* Sr2Mg4RhN (P4/m): ML-PBEsol with spin–orbit coupling phonon-limited resistivity at 300 K 29 μΩ cm
* Er2IrAg (Fm-3m): ML-r2SCAN phonon-limited resistivity at 300 K 13 μΩ cm
* HfV6Pd5 (P3m1): ML-PBEsol phonon-limited resistivity at 300 K 109 μΩ cm
* Eu5Pd2 (C2/c): ML-r2SCAN phonon-limited resistivity at 300 K 64 μΩ cm
* BaPdAl (P4/nmm): ML-r2SCAN phonon-limited resistivity at 300 K 38 μΩ cm
* V2CoH6 (Immm): ML-r2SCAN phonon-limited resistivity at 300 K 29 μΩ cm
* Bi2PN (P-62m): ML-PBEsol phonon-limited resistivity at 300 K 50 μΩ cm
* BaCaTa2O4 (R-3m): ML-PBEsol phonon-limited resistivity at 300 K 27 μΩ cm
* Sr3Li3Ge8Rh (P63/m): ML-r2SCAN phonon-limited resistivity at 300 K 80 μΩ cm
* Zr2NbBeSi5 (Amm2): ML-r2SCAN phonon-limited resistivity at 300 K 28 μΩ cm
* Sr7Ni2Cr (P4/mbm): ML-r2SCAN phonon-limited resistivity at 300 K 67 μΩ cm
* AgGa7Al3 (P3m1): ML-r2SCAN phonon-limited resistivity at 300 K 16 μΩ cm